Estimates from a network trained on simulations (not first-principles results)

Calculations on ZnSnTeO6 (space group No. 102) with ML-DFT (r2SCAN) yield a bulk modulus B of 187 GPa.
With ML-DFT (r2SCAN), we obtain for Sc4NiCu2Zn (space group R-3m) a bulk modulus B of 96 GPa.
With ML-r2SCAN+rVV10, we obtain for Rb5YCu3Cl11 (space group No. 15) a bulk modulus B of 22.4 GPa.
Calculations on Hf2Ti3Os5 (space group No. 166) with ML-DFT (r2SCAN) yield a bulk modulus B of 252 GPa.
With ML-r2SCAN+rVV10, we obtain for Ag2BeGeSe4 (space group No. 31) a bulk modulus B of 60 GPa.
With ML-DFT (r2SCAN), we obtain for Y3Pt2Si4 (space group C2/m) a bulk modulus B of 119 GPa.
With ML-DFT (r2SCAN), we obtain for Ba3Ce2Ti2PbO12 (space group No. 143) a bulk modulus B of 125 GPa.
Calculations on Ba16PtGe16Al15 (space group No. 146) with ML-DFT (r2SCAN) yield a bulk modulus B of 45.2 GPa.